Output of a DFT surrogate for known or invented materials:

compound, method, remark, result
amorphous Zr0.6Hf0.4O2 on monolayer MoSe2, ML-r2SCAN with hybrid band edges, a learned potential made the glass; this method failed a lab check, conduction band offset (Zr0.6Hf0.4O2 relative to MoSe2) 1.58 eV
Si3Ge covered by a-B0.6Ta0.4O1.9, ML-r2SCAN with hybrid band edges, a learned potential made the glass; this method failed a lab check, conduction band offset (B0.6Ta0.4O1.9 relative to Si3Ge) 1.24 eV
GaN covered by a-Zr0.7Ti0.3O1.71N0.19, ML-r2SCAN with hybrid band edges, a learned potential made the glass; this method failed a lab check, conduction band offset (Zr0.7Ti0.3O1.71N0.19 relative to GaN) 0.77 eV
amorphous Hf0.7Sr0.3O1.7 on GaN, ML-r2SCAN with hybrid band edges, a learned potential made the glass; this method failed a lab check, conduction band offset (Hf0.7Sr0.3O1.7 relative to GaN) 1.97 eV
monolayer MoS2 covered by a-Si0.6Zn0.4O1.16N0.29, ML-r2SCAN with hybrid band edges, a learned potential made the glass; this method failed a lab check, conduction band offset (Si0.6Zn0.4O1.16N0.29 relative to MoS2) 1.84 eV
amorphous Sm0.7Mg0.3O1.16N0.13 on Si, ML-r2SCAN with hybrid band edges, a learned potential made the glass; this method failed a lab check; 4f levels left out, conduction band offset (Sm0.7Mg0.3O1.16N0.13 relative to Si) 1.37 eV
amorphous Si0.6Hf0.4O2 on monolayer MoS2, ML-r2SCAN with hybrid band edges, a learned potential made the glass; this method failed a lab check, conduction band offset (Si0.6Hf0.4O2 relative to MoS2) 2.66 eV
Si covered by a-Hf2Sc2O7, ML-r2SCAN with hybrid band edges, a learned potential made the glass; this method failed a lab check, conduction band offset (Hf2Sc2O7 relative to Si) 1.52 eV
Si covered by a-Mg0.6Zr0.4O1.4, ML-r2SCAN with hybrid band edges, a learned potential made the glass; this method failed a lab check, conduction band offset (Mg0.6Zr0.4O1.4 relative to Si) 1.59 eV
monolayer WS2 covered by a-Ho0.7Zn0.3O1.35, ML-r2SCAN with hybrid band edges, a learned potential made the glass; this method failed a lab check; 4f levels left out, conduction band offset (Ho0.7Zn0.3O1.35 relative to WS2) 2.31 eV
GaN covered by a-N0.7Y0.3O2.2, ML-r2SCAN with hybrid band edges, a learned potential made the glass; this method failed a lab check, conduction band offset (N0.7Y0.3O2.2 relative to GaN) 2.29 eV
4H-SiC covered by a-CaO, ML-r2SCAN with hybrid band edges, a learned potential made the glass; this method failed a lab check, conduction band offset (CaO relative to 4H-SiC) -0.60 eV
4H-SiC covered by a-La0.7Ge0.3O1.45Br0.36, ML-r2SCAN with hybrid band edges, a learned potential made the glass; this method failed a lab check, conduction band offset (La0.7Ge0.3O1.45Br0.36 relative to 4H-SiC) 0.61 eV
GaN covered by a-P0.9In0.1O2.4, ML-r2SCAN with hybrid band edges, a learned potential made the glass; this method failed a lab check, conduction band offset (P0.9In0.1O2.4 relative to GaN) 4.25 eV
amorphous Ti0.6Ga0.4O1.1N0.47 on In2AsP, ML-r2SCAN with hybrid band edges, a learned potential made the glass; this method failed a lab check, conduction band offset (Ti0.6Ga0.4O1.1N0.47 relative to In2AsP) 1.52 eV
GaN covered by a-Ba0.7Ta0.3O1.45, ML-r2SCAN with hybrid band edges, a learned potential made the glass; this method failed a lab check, conduction band offset (Ba0.7Ta0.3O1.45 relative to GaN) 1.55 eV
monolayer WS2 covered by a-Si0.6Ga0.4O1.8, ML-r2SCAN with hybrid band edges, a learned potential made the glass; this method failed a lab check, conduction band offset (Si0.6Ga0.4O1.8 relative to WS2) 1.13 eV
4H-SiC covered by a-Hf0.8Ho0.2O1.9, ML-r2SCAN with hybrid band edges, a learned potential made the glass; this method failed a lab check; 4f levels left out, conduction band offset (Hf0.8Ho0.2O1.9 relative to 4H-SiC) 0.74 eV
AlGaAs2 covered by a-Ta0.8Al0.2O2.3, ML-r2SCAN with hybrid band edges, a learned potential made the glass; this method failed a lab check, conduction band offset (Ta0.8Al0.2O2.3 relative to AlGaAs2) 0.53 eV
amorphous Zn0.6Y0.4O0.73N0.31 on Ge, ML-r2SCAN with hybrid band edges, a learned potential made the glass; this method failed a lab check, conduction band offset (Zn0.6Y0.4O0.73N0.31 relative to Ge) 0.88 eV
amorphous Si2Y2O7 on InGaAs2, ML-r2SCAN with hybrid band edges, a learned potential made the glass; this method failed a lab check, conduction band offset (Si2Y2O7 relative to InGaAs2) 3.55 eV
GaN covered by a-La0.9Ba0.1O1.45, ML-r2SCAN with hybrid band edges, a learned potential made the glass; this method failed a lab check, conduction band offset (La0.9Ba0.1O1.45 relative to GaN) 1.61 eV
InGaSb2 covered by a-Mg0.7Hf0.3O1.3, ML-r2SCAN with hybrid band edges, a learned potential made the glass; this method failed a lab check, conduction band offset (Mg0.7Hf0.3O1.3 relative to InGaSb2) 2.85 eV
4H-SiC covered by a-Zn0.6Ho0.4O1.2, ML-r2SCAN with hybrid band edges, a learned potential made the glass; this method failed a lab check; 4f levels left out, conduction band offset (Zn0.6Ho0.4O1.2 relative to 4H-SiC) -1.12 eV
4H-SiC covered by a-Hf0.8Dy0.2O1.9, ML-r2SCAN with hybrid band edges, a learned potential made the glass; this method failed a lab check; 4f levels left out, conduction band offset (Hf0.8Dy0.2O1.9 relative to 4H-SiC) 0.73 eV
amorphous Ge0.5Ca0.5O0.91N0.39 on GaN, ML-r2SCAN with hybrid band edges, a learned potential made the glass; this method failed a lab check, conduction band offset (Ge0.5Ca0.5O0.91N0.39 relative to GaN) 0.98 eV
monolayer MoTe2 covered by a-Si0.8Ga0.2O1.38N0.35, ML-r2SCAN with hybrid band edges, a learned potential made the glass; this method failed a lab check, conduction band offset (Si0.8Ga0.2O1.38N0.35 relative to MoTe2) 1.48 eV
GaN covered by a-Ba0.6Ti0.4O1.4, ML-r2SCAN with hybrid band edges, a learned potential made the glass; this method failed a lab check, conduction band offset (Ba0.6Ti0.4O1.4 relative to GaN) 1.81 eV
amorphous Y2O3 on Ge, ML-r2SCAN with hybrid band edges, a learned potential made the glass; this method failed a lab check, conduction band offset (Y2O3 relative to Ge) 2.40 eV
monolayer WS2 covered by a-Ga0.6B0.4O1.5, ML-r2SCAN with hybrid band edges, a learned potential made the glass; this method failed a lab check, conduction band offset (Ga0.6B0.4O1.5 relative to WS2) 0.56 eV
InP covered by a-GaLaO3, ML-r2SCAN with hybrid band edges, a learned potential made the glass; this method failed a lab check, conduction band offset (GaLaO3 relative to InP) 1.98 eV
Si covered by a-BTmO3, ML-r2SCAN with hybrid band edges, a learned potential made the glass; this method failed a lab check; 4f levels left out, conduction band offset (BTmO3 relative to Si) 2.27 eV